Lu8Ti9Nb3V3O42 [Cmm2], at 300 K by ML-r²SCAN -> lattice thermal conductivity without isotope scattering 3.4 W/m-K
SrMg3F8 [Pm-3m], at 300 K by ML-r²SCAN -> lattice thermal conductivity without isotope scattering 4.5 W/m-K
yttrium oxychloride (YOCl) [P4/nmm, tetragonal], for T = 300 K by ML-r²SCAN -> lattice thermal conductivity without isotope scattering 5.5 W/m-K
MgNi4S5 [Fdd2] by ML-r2SCAN+rVV10 -> κ_L (avg., isotopically pure, 300 K, r2SCAN-BTE) 4.4 W/m-K